| formula | symmetry | functional | bulk modulus [GPa] |
|---|---|---|---|
| Ni2Pd8Al | C2221 | ML-DFT-r2SCAN | 178 |
| CaPd₂Sn | Fm-3m, no. 225 | ML-DFT-r2SCAN | 94 |
| CaMgCuSn₂ | I-4m2, no. 119 | ML-DFT-r2SCAN | 55 |
| Al₂Si₇C₇N₂ | P3m1, no. 156 | ML-r2SCAN+rVV10 | 228 |
| Ba3WO6 | P21/c | ML-DFT-r2SCAN | 102 |
| Ca2GaH6 | Fm-3m | ML-r2SCAN+rVV10 | 46 |
| ZnRhSe | F-43m, no. 216 | ML-DFT-r2SCAN | 119 |
| Ba₂SnTe₅ | Pnma, no. 62 | ML-r2SCAN+rVV10 | 30 |
| In₄Te₃P₂Se₂S₂ | Cc, no. 9 | ML-r2SCAN+rVV10 | 26 |
| V₈In₈Co₃CuSb₂ | P2/m, no. 10 | ML-DFT-r2SCAN | 93 |
| Na₃Pr(BO₃)₂ | P2₁/c, no. 14 | ML-DFT-r2SCAN | 68 |
| Mg2Pt5Si3 | C222 | ML-DFT-r2SCAN | 165 |